Surrogate-model predictions

At the surrogate HSE level, the complex formed by iodine on the arsenic site and interstitial vanadium in GaAs (gallium arsenide) (remark: shallow levels aren't counted) shows a (2+/3+) CTL above the VBM of 0.5 eV.

According to ML-estimated HSE, a nearest-neighbor F_O–Mn_Hf pair in baddeleyite-type hafnia (remark: shallow levels aren't counted) has a (-/0) CTL above the VBM of 2.48 eV.